Machine-learning estimates, not calculations

According to estimated HSE06, the Ca-Hf pair (Ca_Al–Hf_Al) in alpha-Al2O3 has a binding energy of the complex (positive = bound) for (Ca_Al–Hf_Al)⁺¹ from Ca_Al⁰ + Hf_Al⁺¹ of 0.4 eV. According to ML-HSE06, the La-P pair (La_Hf–P_O) in ordered Hf0.5Zr0.5O2 (Pc, No. 7) (alloy in an ordered configuration) has a binding energy of the complex (positive = bound) for Fermi level at the host's own trapped hole's level of 0.95 eV. According to estimated HSE06, the B-F pair (B_C–F_i) in 4H-SiC (P63mc, No. 186) has a binding energy of the complex (positive = bound) for (B_C–F_i)⁻² from B_C⁻¹ + F_i⁻¹ of -0.35 eV. At the ML-predicted HSE06 level, the Sr-Y pair (Sr_Be–Y_Be) in α-BeO shows a binding energy of the complex (positive = bound) for (Sr_Be–Y_Be)⁻³ from Sr_Be⁻² + Y_Be⁻¹ of 0.96 eV. At the ML-estimated HSE06 level, Mg on W's site next to Sb on W's site in 2H-WSe2 (P63/mmc) shows a binding energy of the complex (positive = bound) for p-type limit, EF = Ev of 0.55 eV. At the estimated HSE06 level, F-vacancy-assisted migration of F-site Se in YF3 (Pnma, No. 62) (orthorhombic, charge state -2) shows a migration barrier of 3 eV. At the ML-predicted HSE06 level, As migration by the interstitial mechanism in LiTaO3 (R3c) (rhombohedral, charge +5) shows a migration barrier of 2.93 eV. According to estimated HSE06, the Cu-Fe pair (Cu_i–Fe_i) in m-HfO2 has a binding energy of the complex (positive = bound) for (Cu_i–Fe_i)⁻¹ from Cu_i⁻¹ + Fe_i⁰ of 0.64 eV. According to estimated HSE06, Ta on In's site next to interstitial Fe in InGaZnO4 (P2/m) (an ordered alloy) has a binding energy of the complex (positive = bound) for (Ta_In–Fe_i)⁺³ from Ta_In⁺² + Fe_i⁺¹ of -0.69 eV. At the ML-estimated HSE06 level, Li on Zr's site next to a vacancy of O in monoclinic ZrO2 (P21/c) shows a binding energy of the complex (positive = bound) for (Li_Zr–V_O)⁺² from Li_Zr⁰ + V_O⁺² of 1.2 eV. According to estimated HSE06, a vacancy of Ga next to a vacancy of Ga in β-Ga2O3 (C2/m) has a binding energy of the complex (positive = bound) for Fermi level at the host's own trapped hole's level of 0.54 eV. At the ML-estimated HSE06 level, P on O's site next to Sc on Si's site in α-quartz SiO2 (P3221) shows a binding energy of the complex (positive = bound) for (P_O–Sc_Si)⁺⁴ from P_O⁺³ + Sc_Si⁺¹ of 6.07 eV. According to estimated HSE06, interstitial Ni diffusion in GaN (P63mc, No. 186) (wurtzite, charge state +1) has a migration barrier of 0.86 eV. At the estimated r2SCAN level, F migration by the interstitial mechanism in Si2N2O (Cmc21) (orthorhombic, charge +1) shows a migration barrier of 1.38 eV. At the ML-predicted HSE06 level, the Ga-Na pair (Ga_O–Na_Zn) in zincite (ZnO) (remark: shallow levels aren't counted) shows a (+4/+3) transition level above the valence band of 0.6 eV. According to ML-predicted HSE06, interstitial Ni diffusion in SrTiO3 (I4/mcm, No. 140) (tetragonal, charge state +3) has a migration barrier of 2.04 eV. At the surrogate HSE06 level, Si on O's site next to interstitial Na in cubic Sc2O3 (Ia-3) shows a binding energy of the complex (positive = bound) for (Si_O–Na_i)⁺⁵ from Si_O⁺⁴ + Na_i⁺¹ of -0.51 eV. According to ML-HSE06, interstitial Cu next to interstitial Li in diamond cubic Si (Fd-3m) (remark: shallow levels aren't counted) has a (+2/+1) double donor level below the conduction band of 0.54 eV. At the estimated HSE06 level, the Fe-Cr pair (Fe_Al–Cr_i) in zinc-blende AlAs (F-43m, No. 216) (remark: shallow levels aren't counted) shows a (0/-1) acceptor level above the valence band of 1.84 eV. According to ML-predicted HSE06, the K-Y pair (K_Ge–Y_Ge) in alpha-Ge has a binding energy of the complex (positive = bound) for p-type limit, EF = Ev of 1.33 eV. According to estimated HSE06, the As-Zn pair (As_Mo–Zn_Mo) in molybdenite (MoS2) (P63/mmc, No. 194) has a binding energy of the complex (positive = bound) for (As_Mo–Zn_Mo)⁻³ from As_Mo⁻¹ + Zn_Mo⁻² of -0.34 eV. According to estimated HSE06, the Ag-P pair (Ag_Si–P_Si) in β-Si3N4 has a binding energy of the complex (positive = bound) for (Ag_Si–P_Si)⁻⁴ from Ag_Si⁻³ + P_Si⁻¹ of -0.49 eV. According to ML-estimated r2SCAN, interstitial Si diffusion in SnO (P4/nmm, No. 129) (tetragonal, charge state 0) has a migration barrier of 0.91 eV. At the surrogate HSE06 level, the P-Ti pair (P_In–Ti_In) in ZB InP (remark: shallow levels aren't counted) shows a (+1/0) donor level above the valence band of 1.14 eV.